ML-r²SCAN gives BiLaS2 (R3m) a resistivity–mean free path product along the best axis of 43 ×10⁻¹⁶ Ω m².
ML-r²SCAN+rVV10 gives BaZn3(CN2)4 (C2) a crystallographic density D<sub>x</sub> of 3.7 g/cm3.
ML-r²SCAN+rVV10 predicts that triclinic Tl<sub>4</sub>Cl<sub>6</sub>O<sub>6</sub> (#2) has a transverse acoustic velocity of 1.2 km s⁻¹.
ML-r²SCAN predicts that cubic Zr-Ru-Ir-In compound ZrRuIrIn (#216) has a reflectance at 550 nm of 48 %.
ML-r²SCAN gives orthorhombic lanthanum hafnium fluoride LaHf<sub>2</sub>F<sub>11</sub> (#72) a m<sub>dh</sub>* of 10 mₑ.
ML-r²SCAN gives cubic Mg-Hf-Rh-Cu compound MgHfRhCu (#216) a mean sound speed of 2.5 km s⁻¹.
ML-r²SCAN shifted to the HSE06 gap gives monoclinic sodium platinum oxide Na<sub>2</sub>PtO<sub>3</sub> (#15) an Abbe number of 16.
ML-r²SCAN gives ZrCrAs (P-62m) a reflectance at 633 nm of 53 %.
ML-r²SCAN+U predicts that triclinic SnMnV(AsO<sub>4</sub>)<sub>2</sub>F<sub>2</sub> (#2) has a splitting between the top valence band and the next same-spin band of 0.14 eV.
ML-r²SCAN+rVV10 gives CaLa2CdO (P4/mmm) a reflectance at 550 nm of 56 %.
ML-r²SCAN predicts that triclinic Al<sub>2</sub>VCrB<sub>25</sub>C (#2) has a highest magnetic moment on any atom of 2.2 μ_B.
ML-r²SCAN with HSE06 band edges gives Ti<sub>3</sub>Cu<sub>4</sub>/GaN(000-1) (remark: this method failed a lab check) a p-SBH of 2.7 eV.
ML-r²SCAN+U gives monoclinic CeNbSi<sub>2</sub>O<sub>8</sub> (#14) a width of the largest phonon bandgap of 132 cm-1.
ML-r²SCAN gives trigonal zirconium niobium carbide ZrNb<sub>2</sub>C<sub>2</sub> (#164) an elastic stiffness C11 of 426 GPa.
ML-r²SCAN+rVV10 shifted to the HSE06 gap gives monoclinic rubidium magnesium copper phosphide Rb<sub>7</sub>Mg<sub>2</sub>CuP<sub>4</sub> (#6) a linear absorption coefficient (direct transitions, 589 nm) of 3 per μm.
ML-r²SCAN+rVV10 predicts that Pm-3n Cr3Si(100) on Pm-3m ThTe(111) has a closest atomic contact across the interface of 2.6 Å.
ML-r²SCAN gives triclinic ScCr<sub>6</sub>Fe<sub>2</sub>W<sub>8</sub>Au (#1) a cell volume per atom of 14 Å3/atom.
ML-r²SCAN+U predicts that tetragonal magnesium titanium nickel oxide Mg<sub>30</sub>TiNiO<sub>32</sub> (#123) has a m*<sub>DOS</sub> (electrons) of 13 mₑ.
ML-r²SCAN predicts that tetragonal Zr-Nb-Mn compound ZrNb<sub>2</sub>Mn<sub>3</sub> (#123) has an ε″ (interband, 3 eV) of 16.
ML-r²SCAN shifted to the HSE06 gap gives Mg2MnTi3O8 (P-1) a long-wavelength index of refraction of 2.2.
ML-r²SCAN predicts that tetragonal lanthanum palladium calcium carbide La<sub>2</sub>PdCaC<sub>2</sub> (#86) has a cell volume per atom of 22 Å3/atom.
ML-r²SCAN predicts that cubic zirconium titanium platinum nitride Zr<sub>3</sub>TiPt<sub>2</sub>N (#227) has a width of the largest phonon bandgap of 147 cm-1.
ML-r²SCAN+rVV10 predicts that CaY2ZrS6 (C2/m) has a predicted direct-gap volume deformation potential a<sub>V</sub> of 1.8 eV.
ML-r²SCAN gives monoclinic Ca-Mg-In-Ga compound Ca<sub>2</sub>MgIn<sub>2</sub>Ga<sub>3</sub> (#8) a plasmonic quality factor −ε<sub>1</sub>/ε<sub>2</sub> at 633 nm of 0.1.